Learned estimates of DFT results.

Within ML-r2SCAN+U, Cu3V2O8 (space group R-3m) is found to have an effective mass (holes) of 4.6 m₀.
BaCaB2O5 (space group P21/c) was studied in ML-r2SCAN, where its effective mass (holes) equals 8.0 m₀.
Cs2MoBr4F2 (space group C2/m) was studied in ML-r2SCAN+U+rVV10, where its effective mass (holes) equals 5.2 m₀.
Within ML-r2SCAN, Sr2MgSnS5 (space group Cmc21) is found to have an effective mass (holes) of 1.65 m₀.
K3NaLi44P16 (space group P212121) was studied in ML-r2SCAN+rVV10, where its effective mass (holes) equals 1.01 m₀.
Within ML-r2SCAN+U, CoMnSeO6 (space group C2/c) is found to have an effective mass (holes) of 2.76 m₀.
Within ML-r2SCAN, Na2OsCdH6 (space group P-3m1) is found to have an effective mass (holes) of 4.3 m₀.
Within ML-r2SCAN+rVV10, Tl2Sb2TeS6 (space group C2/m) is found to have an effective mass (holes) of 0.57 m₀.
C7H6N4O4 (space group P-1) was studied in ML-r2SCAN+rVV10, where its effective mass (holes) equals 7.1 m₀.
Within ML-r2SCAN+rVV10, Ba4RhNBr2 (space group P2/m) is found to have an effective mass (holes) of 1.25 m₀.
CaNb2Te2As2F30 (space group P21) was studied in ML-r2SCAN+rVV10, where its effective mass (holes) equals 25.1 m₀.
Within ML-r2SCAN, Bi2CrRhO6 (space group P21/c) is found to have an effective mass (holes) of 2.01 m₀.
Within ML-r2SCAN+rVV10, CaPuBr6 (space group R-3) is found to have an effective mass (holes) of 3.9 m₀.
Ca3Ce2PuN6 (space group C2/m) was studied in ML-r2SCAN, where its effective mass (holes) equals 2.45 m₀.
Within ML-r2SCAN, AgCrZrSe4 (space group Imma) is found to have an effective mass (holes) of 0.52 m₀.
Within ML-r2SCAN, Zn9PoB6O21 (space group P-1) is found to have an effective mass (holes) of 5.9 m₀.